1. rhombohedral Ba3As2O8 (0001) deposited on fcc Cu (100): ML-r2SCAN+rVV10 (remark: this method failed a lab check) work per unit area to separate the interface into two free surfaces 0.61 J m-2
2. Fm-3m NaBr(100) on Pmc21 ScAlN2(110) [wurtzite (10-10)], fit 2: ML-r2SCAN+rVV10 (remark: this method failed a lab check) work per unit area to separate the interface into two free surfaces 0.65 J m-2